Surrogate-model predictions for known or invented materials

With an ML model of the study of a defect (r2SCAN, against HSE06's band edges), we obtain for the Li_i defect in Al2 O5 Si1 in P-1 (remark: further charges may be stable) a defect formation energy at mid-gap under the most favorable growth conditions of 0.92 eV.